Estimated by a model fitted to DFT

At the surrogate r2SCAN+rVV10 level, a tetragonal titanium diantimonide (112)/fcc palladium(100) stack shows a work of separation of 3.4 J/m².
At the surrogate r2SCAN+rVV10 level, a monoclinic arsenic telluride (001)/monoclinic hafnium triselenide (101) stack shows a work of separation of 0.33 J/m².
At the surrogate r2SCAN+rVV10 level, a fcc platinum(100)/titanium disilicide (111) [Fddd] stack shows a work of separation of 4.76 J/m².
At the surrogate r2SCAN+rVV10 level, an orthorhombic neodymium gallate (001)/cubic TiPtSn(110) stack shows a work of separation of 2.05 J/m².
According to surrogate r2SCAN+rVV10, an orthorhombic strontium stannate (101)/cubic strontium oxide (100) stack has a work of separation of 1.21 J/m².
At the surrogate r2SCAN+rVV10 level, P-3m1 SrZn2As2(10-11) on I-42d CuGaSe2(101) shows a work of separation of 0.61 J/m².
At the surrogate r2SCAN+rVV10 level, P63/mmc Zr(0001) on P63/mmc Ru2B3(10-10) shows a work of separation of 5.39 J/m².
At the surrogate r2SCAN+rVV10 level, a hexagonal vanadium diboride (10-12)/α-MoGe2(001) stack shows a work of separation of 3.64 J/m².
According to surrogate r2SCAN+rVV10, a bcc molybdenum(110)/rhombohedral antimony telluride (0001) stack (remark: this method failed a lab check: work of separation) has a work of separation of 2.01 J/m².
At the surrogate r2SCAN+rVV10 level, a hexagonal SrPd5(0001)/fcc thorium(100) stack shows a work of separation of 4.39 J/m².
According to surrogate r2SCAN+rVV10, a cubic indium phosphide (110)/rhombohedral cesium oxide (0001) stack has a work of separation of 0.32 J/m².
According to surrogate r2SCAN+rVV10, a cubic cesium chloride (100)/trigonal titanium disulfide (0001) stack has a work of separation of 0.16 J/m².
According to surrogate r2SCAN+rVV10, yttrium phosphate (100) with a potassium(110) overlayer (remark: this method failed a lab check: a work of adhesion's change between two substrates) has a work of separation of 0.6 J/m².
According to surrogate r2SCAN+rVV10, a titanium disilicide (010) [Cmcm]/trigonal Rb2PtC2(10-10) stack (remark: this method failed a lab check: work of separation) has a work of separation of 0.55 J/m².
According to surrogate r2SCAN+rVV10, a tetragonal TiGa3(001)/hexagonal molybdenum monocarbide (10-10) stack has a work of separation of 4.15 J/m².
At the surrogate r2SCAN+rVV10 level, a hcp thallium(0001)/trigonal titanium diselenide (0001) stack shows a work of separation of 0.68 J/m².
At the surrogate r2SCAN+rVV10 level, a tetragonal Sr4P2O(001)/tetragonal Zr3GeO8(001) stack shows a work of separation of 1.16 J/m².
At the surrogate r2SCAN+rVV10 level, Pm-3m ThTe(110) on P-62m TaN(10-10) shows a work of separation of 3.65 J/m².
At the surrogate r2SCAN+rVV10 level, I4/mcm Ta2Ni(110) on Pnma Co2Si(001) shows a work of separation of 5.25 J/m².
At the surrogate r2SCAN+rVV10 level, a tetragonal Nb5Te4(110)/trigonal magnesium chloride (0001) stack (remark: this method failed a lab check: work of separation) shows a work of separation of 0.14 J/m².
According to surrogate r2SCAN+rVV10, a bcc lithium(110)/orthorhombic LaOS(201) stack (remark: this method failed a lab check: work of separation) has a work of separation of 2.09 J/m².
According to surrogate r2SCAN+rVV10, an orthorhombic CaAg(010)/monoclinic Ba2Bi2O5(100) stack (remark: this method failed a lab check: work of separation) has a work of separation of 1.15 J/m².
At the surrogate r2SCAN+rVV10 level, an orthorhombic YGe(010)/cubic strontium chloride (110) stack (remark: this method failed a lab check: work of separation) shows a work of separation of 0.64 J/m².
According to surrogate r2SCAN+rVV10, a cubic Cu3VS4(100)/cubic gallium phosphide (100) stack has a work of separation of 1.2 J/m².